1. La3In/ZnO(0001): ML-r2SCAN with HSE06 band edges (remark: this method failed a lab check) p-type barrier height 2.92 eV
2. HfGa3 on F-terminated diamond(001): ML-r2SCAN with HSE06 band edges (remark: this method failed a lab check) p-type barrier height 4.37 eV
3. Ca5Au3/N-terminated diamond(100): ML-r2SCAN with HSE06 band edges (remark: this method failed a lab check) p-type barrier height 1.84 eV
4. YIr/GaN(000-1): ML-r2SCAN with HSE06 band edges (remark: this method failed a lab check) p-type barrier height 2.22 eV
5. LaH2/ZnO(0001): ML-r2SCAN with HSE06 band edges (remark: this method failed a lab check) p-type barrier height 3.02 eV
6. VSi2/α-Ga2O3(0001): ML-r2SCAN with HSE06 band edges (remark: this method failed a lab check) p-type barrier height 4.38 eV
7. Hf5Si3 on SiGe(110): ML-r2SCAN with HSE06 band edges (remark: this method failed a lab check) p-type barrier height 0.46 eV
8. NiSb2 on InP(001): ML-r2SCAN with HSE06 band edges (remark: this method failed a lab check) p-type barrier height 0.89 eV
9. VP on 4H-SiC(0001): ML-r2SCAN with HSE06 band edges (remark: this method failed a lab check) p-type barrier height 2.10 eV
10. Be5Au/InAlAs2(110): ML-r2SCAN with HSE06 band edges (remark: this method failed a lab check) p-type barrier height 0.90 eV
11. Au5Sn/InAs(100): ML-r2SCAN with HSE06 band edges (remark: this method failed a lab check) p-type barrier height 0.56 eV
12. PdCu3/GaSb(110): ML-r2SCAN with HSE06 band edges (remark: this method failed a lab check) p-type barrier height 0.22 eV